formula & symmetry & system & functional & remark & result \\
\hline
amorphous Fe45C32Ta23 oxide & - & - & ML-r2SCAN+rVV10 & a learned potential made the glass & modulus of elasticity in tension 68 GPa \\
monoclinic TlAgTiTe$_{3}$ & P2$_{1}$/m & (10$\bar{1}$) surface, from the bulk band edges & ML-r2SCAN+rVV10 & - & IP 4.24 eV \\
triclinic Ba$_{3}$Na$_{3}$TlSe$_{3}$O$_{11}$ & P$\bar{1}$ & - & ML-DFT (r2SCAN) & - & valence-band hole effective mass 4.3 mₑ \\
a-SnO$_{2}$-ZrO$_{2}$-Al$_{2}$O$_{3}$ (molar ratio 47.3:45.2:7.5) & - & - & ML-r2SCAN+rVV10 & a learned potential made the glass & modulus of elasticity in tension 135 GPa \\
interface of In$_{0.3125}$Ga$_{0.6875}$As with Si$_{0.625}$Ge$_{0.375}$, strained to InP$_{0.9375}$Sb$_{0.0625}$ (001) & - & - & ML-HSE06 with spin–orbit coupling & this method failed a lab check & conduction band lineup (second layer measured from the first layer) -0.04 eV \\
interface of GaAs$_{0.125}$Sb$_{0.875}$ with AlSb, strained to InP (001) & - & - & ML-HSE06 with spin–orbit coupling & this method failed a lab check & valence band lineup (first layer measured from the second layer) 0.37 eV \\
orthorhombic Ca$_{3}$ZnAl$_{4}$O$_{10}$ & Pca2$_{1}$ & - & ML-hybrid DFT (HSE06) & - & electronic part of the relative permittivity (ε$_{el}$) 2.83 \\
amorphous SiO2/HfO2 with an oxide layer of 75% Ge and 25% Tc & - & - & ML-DFT (r2SCAN) & a learned potential made the glass; this method failed a lab check; the HfO2 is largely crystalline & Vth change -0.177 V \\